However they are worded, all statements below give machine-learned estimates of the named method's results, not calculations or measurements. Some random noise has been added.

Checked the ML-predicted r2SCAN+rVV10 interfacial work of separation (both surfaces relaxed, impurity retained by the one that binds it more strongly) for an interface holding N at 9.0 atoms per nm² between CuAu(101) and B-ended NbB2(0001) (aluminium diboride structure) (remark: this method has passed no lab check, and failed one on pairs that react) and got 0.78 J/m².
The entry for the interface between Ni(111) and MnP-type NiGe(210) containing B at 1/4 monolayer coverage (remark: not checked against measurements) records the ML-predicted r2SCAN impurity-modified work of separation as 2.6 J/m².
Here the relaxed work of separation for the interface between Pd(111) and ZnWO4(010) (wolframite structure) containing 1.4e15 atoms/cm² of F (remark: this method failed a lab check: a work of adhesion's change between two substrates) is given by ML-predicted r2SCAN+rVV10 as 0.50 J/m².
The table lists the ML-predicted r2SCAN relaxed separation energy per unit area for Nb(110) on tetragonal zirconia-type ZrO2(101) with F impurities at 4.4e14 cm⁻² where the two meet (remark: not checked against measurements) as 1.11 J/m2.
The short answer is that the ML-predicted r2SCAN+rVV10 relaxed interfacial work of separation for ZrSiO4(101) (zircon structure) coated with Sn(100), with 9.1e14 atoms/cm² of B at the boundary (remark: this method failed a lab check: a work of adhesion's change between two substrates) is 0.98 J/m².
For the work of separation for a layer of Cu(001) on a substrate of corundum-type Al2O3(11-20) with Cr impurities at 2.8e14 cm⁻² sandwiched between them (remark: not checked against measurements), the ML-predicted r2SCAN value is about 0.84 J/m².
The ML-predicted r2SCAN+rVV10 result for the work of separation (relaxed, with the impurity staying on whichever surface gives the lower energy) of the Pd(111)/MoB(112) (α-MoB structure) boundary decorated with 7.8 atoms/nm² of C (remark: this method has passed no lab check, and failed one on pairs that react) is 3.2 J/m².
